Estimates, from a fitted model

Each compound, then its ML-estimated thermal conductivity [W/(m K)]
Rb2Li2GeO4: 1.36
FeCo8S8: 6.5
Cr2BiS4: 1.57
NbSbTe: 8.6
Sm2Ti2S7: 0.84
B0.8Al0.2N: 36.9
ZrCoAs: 7.8
Zn0.91Mg0.04Mn0.0225Co0.0075Fe0.04Al1.99O4: 8.9
europium pyrosilicate (Eu2Si2O7): 4.99
MgHg2S3: 0.95
Y0.97Bi0.03PO4: 7.8
BaMg2O2: 20.8
BaAl2GeSe6: 0.69
LiBiTe2: 0.70
NbAl0.99Fe0.01O4: 2.07
Ba12MnNiAs6S5: 0.94
Tb2GeSe5: 0.99
TlAg9O5 [R-3c, rhombohedral]: 0.76
Ba3NaSiI3: 0.53
Sr5CdSiSn2As8: 0.85
HS2Y: 3.54
Cs3InAs2: 0.63
Na3HSiSe4: 0.78
LaSr0.7Ba0.3NiO4: 3.00